Machine-learning estimates, not calculations

ML-r2SCAN+rVV10 run on P63/mmc Mg(0001) on Pbam Ru5Si3(110) finished: work per unit area to separate the interface into two free surfaces = 3.02 J/m²
ML-r2SCAN+rVV10 run on Fd-3m PrPt2(100) on Fm-3m HgPo(100) finished: work per unit area to separate the interface into two free surfaces = 2.02 J/m²
ML-r2SCAN+rVV10 run on F-43m CuI(111)B on F-43m AlSb(111)A finished: work per unit area to separate the interface into two free surfaces = 0.88 J/m²
ML-r2SCAN+rVV10 run on hexagonal Ru(10-11) on an orthorhombic NiGe(011) substrate finished: work per unit area to separate the interface into two free surfaces = 3.58 J/m²
ML-r2SCAN+rVV10 run on tetragonal Pt3Ge(101) on a monoclinic Bi2O3(010) substrate (remark: this method failed a lab check: work of separation) finished: work per unit area to separate the interface into two free surfaces = 0.72 J/m²
ML-r2SCAN+rVV10 run on hexagonal Mg(0001) on a trigonal Nd2O2S(0001) substrate (remark: this method failed a lab check: work of separation) finished: work per unit area to separate the interface into two free surfaces = 0.7 J/m²
ML-r2SCAN+rVV10 run on Pnma SrHfO3(001) on Cmc21 BaZnF4(010) finished: work per unit area to separate the interface into two free surfaces = 1.08 J/m²
ML-r2SCAN+rVV10 run on orthorhombic Ag3Sn(001) on a hexagonal LaGa2(0001) substrate finished: work per unit area to separate the interface into two free surfaces = 2.13 J/m²
ML-r2SCAN+rVV10 run on R-3 NiTiO3(0001) on Fm-3m CaF2(111) finished: work per unit area to separate the interface into two free surfaces = 0.78 J/m²
ML-r2SCAN+rVV10 run on MAX-phase V2GaC(0001) on a hexagonal Hf5Si3(0001) substrate finished: work per unit area to separate the interface into two free surfaces = 4.58 J/m²
ML-r2SCAN+rVV10 run on cubic YZn(100) on a tetragonal AgYTe2(001) substrate (remark: this method failed a lab check: work of separation) finished: work per unit area to separate the interface into two free surfaces = 1.33 J/m²
ML-r2SCAN+rVV10 run on I4/mcm Nb5Si3(110) on I4/mcm Mo5Si3(110) finished: work per unit area to separate the interface into two free surfaces = 5.68 J/m²
ML-r2SCAN+rVV10 run on rhombohedral CuInO2(01-12) on a cubic CaTe(100) substrate finished: work per unit area to separate the interface into two free surfaces = 0.78 J/m²
ML-r2SCAN+rVV10 run on cubic YH2(111) on an orthorhombic Ti6Ge5(011) substrate finished: work per unit area to separate the interface into two free surfaces = 1.87 J/m²
ML-r2SCAN+rVV10 run on Rh(111) on CaMoO4(001) (scheelite structure) (remark: this method failed a lab check: a work of adhesion's change between two substrates) finished: reversible work per unit area to separate the interface into two free surfaces = 1 J/m²
ML-r2SCAN+rVV10 run on loellingite FeAs2(010) on a trigonal BaSb2O6(10-11) substrate finished: work per unit area to separate the interface into two free surfaces = 0.99 J/m²
ML-r2SCAN+rVV10 run on Ca(111) coating on RhSi(110) (remark: this method has passed no lab check, and failed one on pairs that react) finished: reversible work per unit area to separate the interface into two free surfaces = 2.56 J/m²
ML-r2SCAN+rVV10 run on tetragonal CoGa3(001) on an orthorhombic Zn2SnO4(001) [spinel (100)] substrate (remark: this method failed a lab check: work of separation) finished: work per unit area to separate the interface into two free surfaces = 2.02 J/m²
ML-r2SCAN+rVV10 run on MgCu2-type YNi2(110) on a monoclinic Cu6Sn5(100) substrate finished: work per unit area to separate the interface into two free surfaces = 3.01 J/m²
ML-r2SCAN+rVV10 run on Cu3Au-type VIr3(111) on a hexagonal Mg(10-10) substrate finished: work per unit area to separate the interface into two free surfaces = 3.17 J/m²
ML-r2SCAN+rVV10 run on hexagonal WB2(0001) on a cubic ZrIr3(100) substrate finished: work per unit area to separate the interface into two free surfaces = 6.31 J/m²
ML-r2SCAN+rVV10 run on hexagonal Zn(0001) on an orthorhombic SrSn(010) substrate finished: work per unit area to separate the interface into two free surfaces = 1.18 J/m²
ML-r2SCAN+rVV10 run on I4/mcm TlInTe2(110) on Pnma MgB4(001) finished: work per unit area to separate the interface into two free surfaces = 1.27 J/m²
ML-r2SCAN+rVV10 run on tetragonal MoB(001) on a hexagonal Zn(0001) substrate finished: work per unit area to separate the interface into two free surfaces = 2.51 J/m²